Estimates for ideal, clean interfaces

Q: What does ML-predicted r2SCAN+rVV10 give for a bismuth oxysulfide (021) [Pnnm]/arsenic telluride (001) [C2/m] stack?
A: The work of separation is 0.4 J/m².